Surrogate-model predictions

According to ML-HSE06, Cu_i–Cd_Hf in monoclinic HfO2 in No. 14 has an E_bind (energy released on pairing) for neutral defects of 6.76 eV.